At the ML-HSE level, Ag2FeO2 (P-3m1) shows a volume of 12.7 Å³ per atom.
At the ML-DFT-LDA level, HfNTi2 (Cmc2_1, #36) shows a volume of 14.0 Å³ per atom.
At the ML-r²SCAN level, Mn2MoS4 (P1, #1) shows a volume of 18.9 Å³ per atom.
According to ML-r²SCAN, FePt9Rh13Sc2 (P4/mmm, #123) has a volume of 14.7 Å³ per atom.
At the ML-r²SCAN level, GaN4Sc2Tb (Imm2, #44) shows a volume of 12.4 Å³ per atom.
At the ML-HSEsol level, Cs2SnTe4 (P2_1/c, #14) shows a volume of 43.7 Å³ per atom.
At the ML-r²SCAN level, Ag3Al10Mg5Zn6 (P4/mmm, #123) shows a volume of 17.3 Å³ per atom.
At the ML-r²SCAN level, Al6Hf3Lu3P2Pd (P6_3/mmc, #194) shows a volume of 18.6 Å³ per atom.
At the ML-r2SCAN+U level, Br5MoORb2 (I4mm, #107) shows a volume of 31.7 Å³ per atom.
According to ML-r²SCAN, Ga5RhRu4Sc6Ta6 (Cm, #8) has a volume of 17.3 Å³ per atom.
According to ML-r2SCAN+rVV10, Fe2P3Ti (P2_12_12_1, #19) has a volume of 12.5 Å³ per atom.
At the ML-r²SCAN level, Cr9S4Sb6Se6Te10 (C2/m, #12) shows a volume of 25.2 Å³ per atom.
According to ML-r²SCAN, YScZnCr5Ir7 (Immm) has a volume of 15.0 Å³ per atom.
At the ML-r²SCAN level, Al15Ir4Zn2 (P-6m2, #187) shows a volume of 15.6 Å³ per atom.
At the ML-r²SCAN level, Y2Bi (P4/nmm) shows a volume of 29.8 Å³ per atom.
At the ML-r²SCAN level, Mn2O9RuW3 (Pmmn, #59) shows a volume of 11.7 Å³ per atom.